Read every value below as a machine-learned estimate of what the stated method would give, not as a calculation or measurement. Some random noise has been added.

[ML-HSE06 hybrid DFT] The E_bind for neutral defects (isolated defects minus complex) for arsenic incorporated on the nitrogen sublattice complexed with selenium incorporated on the nitrogen sublattice (As_N–Se_N) in zinc-blende boron nitride is about 0.8 eV.
For the Mn_Al-Sn_Al complex in θ-Al2O3, the binding energy (positive if they attract) (between neutral defects) at the ML-HSE06 hybrid DFT level of theory is about 0.56 eV.
The predicted E_bind for neutral pair from neutral constituents (positive = bound) for H_{As}–Crᵢ in zinc-blende aluminum arsenide (F-43m), using ML-HSE06 hybrid DFT, is 2.31 eV.
Density functional theory with ML-HSE06 hybrid DFT puts the complex binding energy for neutral pair from neutral constituents (positive = bound) for S on Te's site next to interstitial H in ZnTe (F-43m) at 1.0 eV.
[ML-HSE06 hybrid DFT] The binding energy (positive if they attract) (between neutral defects) for a vanadium atom occupying a Ge lattice site adjacent to a Pt atom occupying a Ge lattice site in α-quartz GeO$_2$ (P3$_1$21) is 4.11 eV.
At the ML-HSE06 hybrid DFT level, the pair binding energy for neutral defects (positive means attraction) for a nearest-neighbor Al_i–Sc_Si pair in alpha-quartz silica is 8.29 eV.
